Estimates, from a fitted model

# ML-estimated band gap energy [eV]; ML-estimated formation enthalpy [eV/atom]; ML-estimated highest phonon frequency [cm-1]; ML-estimated Debye temperature [K]; ML-estimated dielectric constant
LiRb3Se8Si3 | 2.8, -1.05, 551, 160, 7.5
Nd1.99Pr0.01O3 | 4.7, -3.75, 487, 350, 22.2
Gd2NiMoO6 | 1.0, -2.79, 675, 410, 17.4
La0.6Tb0.4MnPO [P4/nmm] | 0.9, -2.15, 490, 300, 19.2
Al3Cd2Cu3S8 | 2.7, -0.93, 465, 300, 8.5
CdP1.88Sb0.12Sn | 1.1, -0.17, 345, 280, 13.5
LiWO3 | 1.1, -2.28, 779, 480, 20.9
ordered GaGe0.5Si0.5S3 | 2.8, -0.76, 569, 270, 10.9
YTlSe0.08Te1.92 | 1.0, -1.17, 160, 170, 22.3
As4Hf2O21Sr2Ta2 | 4.0, -2.60, 996, 360, 15.2
Nd6Si2Te14Zn [P63] | 1.1, -1.20, 322, 190, 17.8
Cu0.92Zn0.08I2O6 | 2.5, -0.48, 901, 240, 8.4
AgO7TaTe2 | 3.4, -1.62, 900, 300, 36.4
Co0.9Ni0.1SO4 | 4.1, -1.54, 1261, 480, 7.0
HfS0.91Se1.09 | 1.5, -1.62, 306, 210, 28.1
TiCd0.4Hg0.6O3 | 3.2, -2.31, 755, 360, 56